# Output of a DFT surrogate for known or invented materials (not calculations)

Task: estimate the ML-r²SCAN+rVV10 result for Cs3HgF5 (space group I4/mcm, tetragonal).
Answer: density-of-states mass md* for holes 9 m₀